Estimates for ideal, clean interfaces

ML-r²SCAN+rVV10 run on zinc-blende ZnTe (100)/P-AuBr (001) finished: W_sep = 0.3 J/m^2